Neural-network predictions

[ML-DFT-r2SCAN] Zr4CuRh8Au3C2 (I4/m): modulus of elasticity in shear = 78 GPa
[ML-DFT-r2SCAN] YNi4Pd (Cmmm): modulus of elasticity in shear = 73 GPa
[ML-DFT-r2SCAN] ScNi5N4 (C2/m): modulus of elasticity in shear = 76 GPa
[ML-DFT-r2SCAN] Ti2Pd2Cu (Cmcm): modulus of elasticity in shear = 52 GPa
[ML-DFT-r2SCAN] Mg2MnPd3Te3 (Imm2): modulus of elasticity in shear = 25 GPa
[ML-r2SCAN+rVV10] La4GeS3 (R-3m): modulus of elasticity in shear = 42 GPa
[ML-DFT-r2SCAN] LaYSiNi2Ge3 (Cmm2): modulus of elasticity in shear = 59 GPa
[ML-DFT-r2SCAN] BaSc4Hf5 (P4/mmm): modulus of elasticity in shear = 33 GPa
[ML-DFT-r2SCAN] TiVCo2 (P4/mmm): modulus of elasticity in shear = 90 GPa
[ML-DFT-r2SCAN] KBiMo2O8 (P-3m1): modulus of elasticity in shear = 12 GPa
[ML-DFT-r2SCAN] La3Co (Pm): modulus of elasticity in shear = 11 GPa
[ML-DFT-r2SCAN] Mg3MoN4 (Fmm2): modulus of elasticity in shear = 82 GPa
[ML-DFT-r2SCAN] Y12Ni3PdRh2 (C2/c): modulus of elasticity in shear = 20 GPa
[ML-DFT-r2SCAN] Mn2Pd3S6 (P-3m1): modulus of elasticity in shear = 20 GPa
[ML-r2SCAN+rVV10] Au5InSe2 (I4/mmm): modulus of elasticity in shear = 15 GPa
[ML-r2SCAN+rVV10] LuGaAsAu (Pnma): modulus of elasticity in shear = 42 GPa